Formula  Symmetry  Theory  Result
AlSi3  Fm-3m  ML-r²SCAN, from the Fermi surface  mean free-carrier plasma frequency ω_pl 7.8 eV
MnCr5FeRuPt4  #143  ML-DFT-r2SCAN  ħω_p 2.5 eV
EuOCl (europium oxide chloride)  #129  ML-DFT-r2SCAN  ħω_p 0.4 eV
Ru3CaSi4  #12  ML-DFT-r2SCAN  intraband plasma energy at the r2SCAN level 1.8 eV
La3Sc2Sn3  P63/mcm  ML-DFT-r2SCAN  ħω_p 1.6 eV
Sc4PdGa  Cm  ML-DFT-r2SCAN  ħω_p 1.9 eV
Nb14WGa  #123  ML-DFT-r2SCAN  ħω_p 5.5 eV
Ba7Ga7BiSb  Fm-3m  ML-DFT-r2SCAN  ħω_p 1.6 eV
Au6InPd  #12  ML-DFT-r2SCAN  ħω_p 7.2 eV
Y5CuAu4  #123  ML-DFT-r2SCAN  ħω_p 5.0 eV
PtTi6Zn5  #65  ML-DFT-r2SCAN  ħω_p 2.3 eV
CaScTi2As2  #194  ML-DFT-r2SCAN  ħω_p 2.2 eV
Zr6In15Cu2MoIr  #166  ML-DFT-r2SCAN  ħω_p 2.6 eV
Fe2Zn5  P4/mbm  ML-DFT-r2SCAN  ħω_p 3.9 eV
Pd3Au2H  Imm2  ML-r²SCAN, from the Fermi surface  mean free-carrier plasma frequency ω_pl 5.6 eV
ScAu9Al2  P4/mmm  ML-DFT-r2SCAN  ħω_p 5.4 eV